According to ML-r2SCAN on a learned potential's paths, oxygen vacancy (V_O) diffusion in LaCO (#12) (ion charge: -2, path: the easiest) has a migration energy of 0.55 eV. At the ML-r2SCAN on a learned potential's paths level, interstitial iron diffusion in Bi2Fe2O5 (#62) (ion charge: 2, path: the easiest) shows a migration energy of 1.11 eV. At the ML-r2SCAN on a learned potential's paths level, Ca migration by the interstitial mechanism in CaAl2O4 (Fd-3m) (charge: 2, path: the easiest) shows a migration energy of 0.64 eV. According to ML-r2SCAN on a learned potential's paths, calcium vacancy (V_Ca) diffusion in Ca2CuO3 (#71) (ion charge: 2, path: the easiest) has a migration energy of 1.18 eV. At the ML-r2SCAN on a learned potential's paths level, oxygen vacancy (V_O) diffusion in C8H8OS2 (#4) (ion charge: -2, path: the easiest) shows a migration energy of 1.06 eV. At the ML-HSE06 on a learned potential's paths level, interstitial zinc diffusion in Zn3WN4 (#31) (ion charge: 2, path: the easiest) shows a migration energy of 0.27 eV. According to ML-HSE06 on a learned potential's paths, Be migration by the interstitial mechanism in Cu2BeO2 (I41/acd) (charge: 3, path: the easiest) has a migration energy of 0.88 eV. According to ML-r2SCAN on a learned potential's paths, Ni migration by the interstitial mechanism in Li6WNiAs4 (I222) (path: the easiest) has a migration energy of 0.63 eV. At the ML-HSE06 on a learned potential's paths level, O migration by the vacancy mechanism in Ba3Na3TaAuO8 (P-1) (charge: -2, path: the easiest) shows a migration energy of 0.83 eV. At the ML-HSE06 on a learned potential's paths level, silver vacancy (V_Ag) diffusion in Ag2CdSiTe4 (#121) (ion charge: 1, path: the easiest) shows a migration energy of 0.61 eV. At the ML-r2SCAN+rVV10 on a learned potential's paths level, interstitial selenium diffusion in ordered CdS0.875Se0.125 (#216) (path: the easiest) shows a migration energy of 0.43 eV. According to ML-r2SCAN on a learned potential's paths, oxygen vacancy (V_O) diffusion in AgInO(AsO4) (#12) (ion charge: -2, path: the easiest) has a migration energy of 0.63 eV. At the ML-r2SCAN+rVV10 on a learned potential's paths level, S migration by the vacancy mechanism in Sr4PbS5 (I4) (charge: -2, path: the easiest) shows a migration energy of 1.45 eV. According to ML-r2SCAN on a learned potential's paths, lanthanum vacancy (V_La) diffusion in LaPtZn (#38) (path: the easiest) has a migration energy of 1.08 eV. According to ML-r2SCAN on a learned potential's paths, interstitial silver diffusion in ScAg (#221) (path: the easiest) has a migration energy of 0.21 eV. According to ML-r2SCAN on a learned potential's paths, Hg migration by the interstitial mechanism in Rb12HgTe4NO5 (P212121) (charge: 2, path: the easiest) has a migration energy of 0.41 eV. At the ML-HSE06 on a learned potential's paths level, Hf migration by the vacancy mechanism in HfAl3VIn2N8 (Fmm2) (charge: 2, path: the easiest) shows a migration energy of 2.90 eV. According to ML-HSE06 on a learned potential's paths, O migration by the vacancy mechanism in GeO2 (Pbca) (charge: -2, path: the easiest) has a migration energy of 1.28 eV. At the ML-r2SCAN+rVV10 on a learned potential's paths level, Se migration by the vacancy mechanism in NaAgUSe3 (Cmcm) (charge: -2, path: the easiest) shows a migration energy of 0.77 eV. According to ML-r2SCAN on a learned potential's paths, interstitial phosphorus diffusion in BaOs(PO4)2 (#12) (ion charge: -1, path: the easiest) has a migration energy of 1.29 eV. At the ML-r2SCAN on a learned potential's paths level, hafnium vacancy (V_Hf) diffusion in HfMo2O8 (#164) (ion charge: 1, path: the easiest) shows a migration energy of 2.35 eV. At the ML-r2SCAN on a learned potential's paths level, interstitial magnesium diffusion in MgPdSn (#216) (path: the easiest) shows a migration energy of 0.77 eV. At the ML-r2SCAN on a learned potential's paths level, Al migration by the interstitial mechanism in NbAl3 (I4/mmm) (path: the easiest) shows a migration energy of 1.11 eV. At the ML-HSE06 on a learned potential's paths level, F migration by the interstitial mechanism in Ca5MgWO6F6 (P1) (charge: -1, path: the easiest) shows a migration energy of 0.41 eV.